formula  symmetry  case  functional  remark  result
Ga$_{2}$Ir$_{2}$Y  P4/nmm  -  ML-r2SCAN  -  incompressibility 160 GPa
Ni$_{3}$B contact on AlN(000-1)  -  -  ML-r2SCAN with HSE06 band edges  this method failed a lab check  n-type Schottky barrier 2.5 eV
Ag$_{2}$CuCd$_{2}$RaSe$_{3}$F$_{6}$  P-1  -  ML-r2SCAN  -  plasma frequency 1.4 eV
Cd$_{0.625}$Mg$_{0.375}$S$_{0.1875}$Se$_{0.8125}$/In$_{0.25}$Al$_{0.75}$As heterostructure, pseudomorphic on InP(110)  -  -  ML-HSE06 + spin-orbit coupling  this method failed a lab check  conduction band offset (second layer relative to the first layer) 0.6 eV
a-(TeO$_{2}$)$_{0.709}$(Al$_{2}$O$_{3}$)$_{0.143}$(ZnO)$_{0.149}$  -  -  ML-r2SCAN+rVV10  a learned potential made the glass  density (d) 5.0 g/cm^3
PtNi$_{2}$S$_{6}$  C2/m  -  ML-r2SCAN and r2SCAN+rVV10  -  clamped-ion dielectric permittivity ε(∞) 18
a-(Y$_{2}$O$_{3}$)$_{0.289}$(SiO$_{2}$)$_{0.519}$(Al$_{2}$O$_{3}$)$_{0.193}$  -  -  ML-r2SCAN  a learned potential made the glass  estimated bandgap with tail states 4.5 eV
1L GaTe in contact with TiTe$_{2}$  -  -  ML-r2SCAN+rVV10 with HSE06 band edges  this method failed a lab check  n-type Schottky barrier 1.3 eV
AlCo$_{4}$CuSe$_{8}$  F-43m  -  ML-HSE06  -  estimated bandgap 1.2 eV
BeMgS$_{2}$  Pna2$_{1}$  S antisite on the Mg site  ML-HSE06  further charges may be stable  (0/−) acceptor level above the valence band 2.3 eV
TiLu$_{3}$La$_{3}$LiN$_{8}$  I4/mmm  -  ML-r2SCAN, from the Fermi surface  -  mean intraband plasma frequency 2.4 eV
Sc$_{2}$Dy$_{3}$Se$_{7}$  C2/m  -  ML-r2SCAN+rVV10  -  incompressibility 73 GPa
Ca$_{3}$SiO  Pnma  missing Si atom  ML-HSE06  further charges may be stable  (+/0) donor level above the valence band 0.6 eV
Tl$_{2}$Th$_{2}$Ce$_{2}$O$_{11}$  P2$_{1}$/c  -  ML-r2SCAN+rVV10, averaged at 300 K  -  average hole effective mass 2.2 m_0
La3TlAl4S12  Cmmm  -  ML-HSE06  -  estimated bandgap 1.6 eV
monolayer ZrNCl on In(101)  -  -  ML-r2SCAN+rVV10 with HSE06 band edges  this method failed a lab check  n-type Schottky barrier 0.2 eV
SnSrCs$_{2}$I$_{6}$  P2$_{1}$/c  (100) facet  ML-r2SCAN+rVV10  -  γ$_{surf}$ 0.2 J/m^2
Sr4La3Cu3Se6S3  P-6c2  -  ML-PBEsol  -  incompressibility 60 GPa
Fd-3m La$_{2}$Zr$_{2}$O$_{7}$(110)/P2$_{1}$/c TaON(100) heterostructure  -  -  ML-r2SCAN+rVV10 with HSE06 band edges  -  valence band offset (film relative to the substrate) -0.3 eV
Pt$_{3}$Ni$_{5}$  Cmmm  -  ML-r2SCAN  -  formation energy from the elements -0.1 eV per atom
Hf2Ga on AlGaAs2(001)  -  -  ML-r2SCAN  -  interface energy 0.3 J/m^2
P6$_{3}$/mmc MgMoN$_{2}$(0001)/P4$_{2}$/mnm CoGa$_{3}$(100) stack  -  -  ML-r2SCAN+rVV10  this method failed a lab check  work of separation W$_{sep}$ 2.7 J/m^2
1L PtTe$_{2}$ in contact with TaS$_{2}$  -  -  ML-r2SCAN+rVV10 with HSE06 band edges  this method failed a lab check  n-type Schottky barrier 1.1 eV
Cs14Rb4ZrNb7Tl7S32  Pmm2  -  ML-HSEsol  without LO-TO splitting  highest phonon wavenumber at q = 0 (without LO–TO splitting) 510 1/cm